{"compound": "V6SiP", "space_group": "Pm-3", "method": "ML-r2SCAN meta-GGA", "unscreened plasma energy of free electrons [eV]": 3.31}
{"compound": "TaTi2Si6", "space_group": "C222", "method": "ML-r2SCAN meta-GGA", "unscreened plasma energy of free electrons [eV]": 4.32}
{"compound": "RaAu3", "space_group": "I4/mmm", "method": "ML-r2SCAN meta-GGA", "unscreened plasma energy of free electrons [eV]": 4.05}
{"compound": "Hf2Cu2Zn15", "space_group": "R-3m", "method": "ML-r2SCAN meta-GGA", "unscreened plasma energy of free electrons [eV]": 4.18}
{"compound": "TaCrPd2", "space_group": "P4/mmm", "method": "ML-r2SCAN meta-GGA", "unscreened plasma energy of free electrons [eV]": 4.51}
{"compound": "Ba2RhCu", "space_group": "P63/mmc", "method": "ML-r2SCAN meta-GGA", "unscreened plasma energy of free electrons [eV]": 1.98}
{"compound": "Pt2Te3S", "space_group": "C2/m", "method": "ML-r2SCAN+rVV10", "unscreened plasma energy of free electrons [eV]": 1.96}
{"compound": "ZrIr6Ga5", "space_group": "Cmmm", "method": "ML-r2SCAN meta-GGA", "unscreened plasma energy of free electrons [eV]": 4.82}
{"compound": "Al3Zn12Sb4W3", "space_group": "P3m1", "method": "ML-r2SCAN meta-GGA", "unscreened plasma energy of free electrons [eV]": 3.01}
{"compound": "NiCuAl3", "space_group": "P3m1", "method": "ML-r2SCAN meta-GGA", "unscreened plasma energy of free electrons [eV]": 5.52}
{"compound": "Mg15Ga5Sb4", "space_group": "Cmcm", "method": "ML-r2SCAN meta-GGA", "unscreened plasma energy of free electrons [eV]": 2.36}
{"compound": "VIrCu", "space_group": "Imm2", "method": "ML-r2SCAN meta-GGA", "unscreened plasma energy of free electrons [eV]": 4.47}
{"compound": "Y5Ag2Ir2", "space_group": "Cmce", "method": "ML-r2SCAN meta-GGA", "unscreened plasma energy of free electrons [eV]": 2.46}
{"compound": "Bi2O3F", "space_group": "Imma", "method": "ML-r2SCAN+U", "unscreened plasma energy of free electrons [eV]": 2.04}
{"compound": "Ca3Ga2Pb2", "space_group": "Immm", "method": "ML-r2SCAN meta-GGA", "unscreened plasma energy of free electrons [eV]": 2.98}
{"compound": "Sc3Ni7Ir2", "space_group": "R-3m", "method": "ML-r2SCAN meta-GGA", "unscreened plasma energy of free electrons [eV]": 2.86}
{"compound": "MgHf2Pd9", "space_group": "P4/mmm", "method": "ML-r2SCAN meta-GGA", "unscreened plasma energy of free electrons [eV]": 3.88}
{"compound": "SrCa4HfGa4Ir2", "space_group": "P-3m1", "method": "ML-r2SCAN meta-GGA", "unscreened plasma energy of free electrons [eV]": 3.00}
{"compound": "LaMg4Zn2", "space_group": "Cmmm", "method": "ML-r2SCAN meta-GGA", "unscreened plasma energy of free electrons [eV]": 5.27}
{"compound": "Zr4In4Pt2Au5", "space_group": "P-1", "method": "ML-r2SCAN meta-GGA", "unscreened plasma energy of free electrons [eV]": 2.65}
{"compound": "Dy6InS4", "space_group": "Cmcm", "method": "ML-r2SCAN meta-GGA", "unscreened plasma energy of free electrons [eV]": 2.46}
{"compound": "Ti5Ga3", "space_group": "I4/mcm", "method": "ML-r2SCAN meta-GGA", "unscreened plasma energy of free electrons [eV]": 2.04}
{"compound": "MgTa3Nb2Te2O6", "space_group": "P2", "method": "ML-r2SCAN meta-GGA", "unscreened plasma energy of free electrons [eV]": 2.30}
{"compound": "Cr2AlN", "space_group": "R3m", "method": "ML-r2SCAN meta-GGA", "unscreened plasma energy of free electrons [eV]": 2.19}
{"compound": "YRhSb2", "space_group": "Cmcm", "method": "ML-r2SCAN meta-GGA", "unscreened plasma energy of free electrons [eV]": 3.60}
{"compound": "Y2Ag3AuSb4", "space_group": "P-4m2", "method": "ML-r2SCAN+rVV10", "unscreened plasma energy of free electrons [eV]": 4.13}
{"compound": "YPd6Ge", "space_group": "P4/mmm", "method": "ML-r2SCAN meta-GGA", "unscreened plasma energy of free electrons [eV]": 3.63}
{"compound": "Mg2IrPd", "space_group": "P4/mmm", "method": "ML-r2SCAN meta-GGA", "unscreened plasma energy of free electrons [eV]": 5.87}
{"compound": "La2MnNiC", "space_group": "P4/mmm", "method": "ML-r2SCAN meta-GGA", "unscreened plasma energy of free electrons [eV]": 2.75}
{"compound": "Pt3Ir2In3", "space_group": "P-62m", "method": "ML-r2SCAN meta-GGA", "unscreened plasma energy of free electrons [eV]": 4.29}
{"compound": "Sc2Hg5In4", "space_group": "P2/m", "method": "ML-r2SCAN meta-GGA", "unscreened plasma energy of free electrons [eV]": 4.49}
{"compound": "Cr3NiAs4", "space_group": "P2/m", "method": "ML-r2SCAN meta-GGA", "unscreened plasma energy of free electrons [eV]": 3.47}